Note: every value here is a machine-learned estimate of the named method's result; none was calculated or measured. Some random noise has been added.

Entry for the Cr_i defect at the boundary between Si(111) and a film of HfRh (remark: an idealized interface): ML-r2SCAN segregation energy (negative when the best interface site is more stable than a site inside the semiconductor) = -2.18 eV.
ML-r2SCAN predicts the segregation energy (best interface site versus semiconductor bulk, negative values favour pile-up) for an extra vanadium atom between lattice sites located at the Si(111)/Rh2Si boundary (remark: an idealized interface) to be -2.4 eV.
Property: best-site segregation energy; system: an interface between CoSi (FeSi type) and SiGe(110) containing the Fe_i defect (remark: an idealized interface); ML-r2SCAN value: about -3.15 eV.
If ML-r2SCAN is used for a single Ag interstitial at the boundary between Si(110) and a film of La (remark: an idealized interface), the resulting minimum segregation energy (interface minus semiconductor interior, at the most favourable site) is -1.7 eV.
ML-r2SCAN | the ZrSi (FeB type)/Ge(001) interface with an extra Cr atom between lattice sites (remark: an idealized interface) | segregation energy (minimum dopant energy over interface sites minus its energy within the semiconductor) | -2.4 eV
For a system consisting of Ru at an interstitial site at the AuAl2/Si(001) interface (remark: an idealized interface), the ML-r2SCAN interface segregation energy (referenced to the dopant inside the semiconductor, negative if the best interface site attracts it) is about -2.72 eV.
For the energy of segregation (dopant at the optimal interface site minus dopant in the semiconductor) for Y3Ge5 on Si(111) with Ag at an interstitial site at the interface (remark: an idealized interface), the ML-r2SCAN value is about -0.4 eV.
Property: segregation energy (final minus initial energy as the dopant leaves the semiconductor interior for the best interface site); system: C at a site normally held by Si at the interface between ScGe and Si(110) (remark: an idealized interface); ML-r2SCAN value: -1.00 eV.
ML-r2SCAN predicts the interfacial dopant segregation energy for the amorphous Al0.6Si0.4O1.7/Si(001) interface with an interstitial vanadium atom (remark: an idealized interface; a learned potential made the glass) to be -0.2 eV.
Note on the Ta interstitial at the interface of Cr on Ge(111) (remark: an idealized interface): segregation energy (energy change on moving the dopant from inside the semiconductor to its most stable interface site) with ML-r2SCAN is about -2.0 eV.
For an interface between amorphous Al2O3 and Si3Ge(001) containing the Bi_Si substitutional defect (remark: an idealized interface; a learned potential made the glass), the ML-r2SCAN energy of segregation (dopant at the optimal interface site minus dopant in the semiconductor) is -1.3 eV.
System: Be substituting for Si at the Si(110) face beneath a layer of Na (remark: an idealized interface); functional: ML-r2SCAN; dopant segregation energy: -1.22 eV.
Estimated solute segregation energy (energy with the dopant at its preferred interface site less that with it in the semiconductor) for the HfGe/Si(110) interface with Te occupying one Si site (remark: an idealized interface) (ML-r2SCAN): -3.00 eV.
For one Pd atom in an interstitial position located at the SiGe(001)/Cr3Si boundary (remark: an idealized interface), the ML-r2SCAN bulk-to-interface segregation energy is about -1.53 eV.
System: S on a host lattice site in the interfacial region of amorphous Zn0.7Zr0.3O1.3/Si(001) (remark: an idealized interface; a learned potential made the glass); functional: ML-r2SCAN; segregation energy: -0.9 eV.
In the ML-r2SCAN description of the Fe interstitial in the interfacial region of ScGe/Si(001) (remark: an idealized interface), the interfacial segregation energy is about -2.63 eV.
Modelling an extra Cl atom between lattice sites at the interface between Nb3Ge and Si(111) (remark: an idealized interface) with ML-r2SCAN, one finds that the segregation energy (best interface site versus semiconductor bulk, negative values favour pile-up) is about -2.3 eV.
